rhombohedral InY6S8 [R-3], (01-15) surface
functional: ML-r2SCAN+rVV10
surface energy: 0.72 J/m²

Ag2ZnSnTe4 [I-4], Sb on Sn's site
functional: ML-r2SCAN+rVV10 with HSE06 band edges
remark: further charges may be stable
transition level above valence band (+1/0): 0.43 eV

amorphous Si45H23N32 at 1.903 g/cm³
functional: ML-r2SCAN meta-GGA
remark: a learned potential made the glass
static dielectric constant: 7.01

RbLiBr2 [Cmcm]
functional: an ML model of a calculation of effective masses (r2SCAN on HSE06's structure, without spin-orbit coupling)
mean hole mass: 2.25 mₑ

rhombohedral La2O3 [R-3]
functional: ML-r2SCAN+rVV10
shear modulus: 38.3 GPa

Ni5Ga3 on AlN(0001)
functional: ML-r2SCAN with HSE06 band edges
remark: this method failed a lab check
electron barrier: 2.60 eV

orthorhombic Ag2GeS3 [Cmc2_1]
functional: ML-r2SCAN meta-GGA
mean electron effective mass: 0.179 electron masses

BaO(100) covered by Cr3C(001)
functional: ML-r2SCAN+rVV10 with HSE06 band edges
remark: this method failed a lab check
electron barrier: 0.14 eV